Machine-learning estimates (not calculations).

ML-r2SCAN run on rhombohedral ThOBr2 (space group R3m) finished: CBM effective mass = 2.76 m_0
ML-r2SCAN run on rhombohedral Ra4SrZr5O15 (space group R-3m) finished: CBM effective mass = 0.64 m_0
ML-r2SCAN run on Rb2Rh2SnO6 (space group C2/m) finished: CBM effective mass = 1.98 m_0
ML-r²SCAN+U run on Sr3V8Mo7O19 (space group R3) finished: CBM effective mass = 4.4 m_0
ML-r²SCAN+rVV10 run on triclinic C6H6N4O3Pb (space group P-1) finished: CBM effective mass = 4.4 m_0
ML-r2SCAN run on rhombohedral aluminium trifluoride (AlF3) (space group R-3c) finished: CBM effective mass = 0.59 m_0
ML-r²SCAN+rVV10 run on Ca2Y4BiIr3S14 (space group P-42m) finished: CBM effective mass = 0.61 m_0
ML-r2SCAN run on orthorhombic YTa2O5N (space group Pnma) finished: CBM effective mass = 1.45 m_0
ML-r2SCAN run on monoclinic MgZr2Ir3Sb3 (space group Cc) finished: CBM effective mass = 0.56 m_0
ML-r2SCAN run on Ba2Si3HgTe6 (space group Pnma) finished: CBM effective mass = 0.53 m_0
ML-r2SCAN run on tetragonal polonium(IV) fluoride (PoF4) (space group I4_1/amd) finished: CBM effective mass = 1.03 m_0
ML-r2SCAN run on Sr2PrSbO6 (space group R-3) finished: CBM effective mass = 0.47 m_0